LaLuO3/KTaO3 grown on LaLu0.75Y0.25O3(001)
functional: an ML model of a dielectric-dependent hybrid+SOC
remark: this method failed a lab check
electron barrier from the first layer into the second: -3.26 eV

orthorhombic As3Ge3K in Pbam
functional: ML-r²SCAN+rVV10
formation energy: -0.26 eV per atom

a-AlLaSiON (22.1 at.% Al, 13.9 at.% La, 4.9 at.% Si, 49.6 at.% O and 9.5 at.% N)
functional: ML-r2SCAN
remark: a learned potential made the glass
static dielectric constant: 14.4

InGaAs (31.25% In)/AlAsSb (93.75% Sb) grown on AlSb(001)
functional: ML-HSE06+SOC
remark: this method failed a lab check
electron barrier from the first layer into the second: 1.39 eV

monoclinic Ag2In2S3Te in C2, vacancy on the tellurium sublattice, at the chemical potential limit most favorable to the defect
functional: ML-r²SCAN+rVV10 with HSE06 band edges
remark: further charges may be stable
formation energy with Fermi level in mid gap: 1.63 eV

orthorhombic Ca(VCN)2·2H2O in Pnma
functional: ML-r²SCAN and r²SCAN+rVV10
electronic permittivity: 5.38

monoclinic BiPbS3Tl in P21/m
functional: ML-r²SCAN+rVV10
electron effective mass: 0.261 electron masses

amorphous Ni43Sc39Al18 oxide
functional: ML-r²SCAN+rVV10
remark: a learned potential made the glass
formation energy: -2.91 eV/atom

TiPt3–Si (001) interface, with Au segregation
functional: ML-r2SCAN
interface energy: 0.19 J/m²

crystalline MnWRu2 on amorphous HfO2 with 4.5 O/nm² between them
functional: ML-r2SCAN
remark: a learned potential made the glass
unrelaxed work of separation: 2.59 J/m²

tetragonal AlMoO6V in P42nm
functional: ML-r²SCAN+U, with PBEsol+U's ε∞
static dielectric constant: 66

CrCo2Zn in P4/mmm
functional: ML-r2SCAN
formation energy: 0.11 eV per atom